Estimates, from a fitted model

# ML-estimated electron affinity E_A [eV]; ML-estimated thermal conductivity [W/(m K)]; ML-estimated formation enthalpy [eV/atom]; ML-estimated polycrystalline bulk modulus [gigapascals]
Cr2Cd2Cu2SnS8 4.5 1.4 -0.70 79
Li2Be3Te4 (lithium beryllium telluride) 2.6 3.8 -0.65 38
CH6NZrCl3 [Pc, no. 7] 3.2 1.4 -0.9 14
CsBiN2 (cesium bismuth nitride) [Fm-3m, no. 225] 2.2 3.5 0.21 36
SiH6CBr3N 2.4 1.1 -0.55 10
CsNi intermetallic 1.9 3.1 0.13 13
SnH5CCl2.45Br0.55N2 3.4 1.0 -0.48 11
SrAg2SiSe4 4.0 0.50 -0.9 45
GeH6CNCl3 2.9 1.0 -0.51 10
GeSbBS4 4.0 1.6 -0.43 21
Zn0.86Sn1.14N2 [P63mc] 4.5 22 -0.09 130
Rb0.3Na0.7O2 (rubidium sodium oxide) [I4/mmm, no. 139] 3.0 1.3 -0.9 25
PtSe (platinum selenide) 4.9 11 -0.32 100
Li2Ca2Mg2Ge2N6 1.0 4.0 -0.8 110
Cu2SbH4ZrS3N 3.4 1.3 -0.54 38
Cl0.3O0.7 3.4 2.2 -0.02 10
FeTeC2Br3F6 4.2 1.1 -1.3 10
Sr2Mn4Ga3Te3As5 3.6 1.6 -0.70 43
Rh0.96Ir0.04P1.92 5.2 23 -0.67 190
BeGeCr3As5 4.5 4.3 -0.26 90
GeH5N2SnBr3 3.4 1.0 -0.51 13
Pr3Sn2F13 (praseodymium tin fluoride) 2.0 1.0 -3.6 58
CsK2P (cesium potassium phosphide) 0.9 0.74 -0.40 18
P2S5 3.6 3.6 -0.24 10